Machine-learning estimates, not calculations

{"compound": "α-Al2O3", "space_group": "R-3c", "system": "Fe substituting for Al paired with interstitial C", "method": "surrogate HSE06", "complex binding energy, Fe_Al(0) + C_i(+3) → Fe_Al–C_i(+3) [eV]": 1.46}
{"compound": "HfZrO4", "space_group": "Pc", "system": "nearest-neighbor pair of substitutional W on the Hf sublattice and Ta on the Hf site, an ordered alloy", "method": "surrogate HSE06", "binding energy (positive if they attract) (Ta_Hf(-1) + W_Hf(-3) → Ta_Hf–W_Hf(-4)) [eV]": 0.21}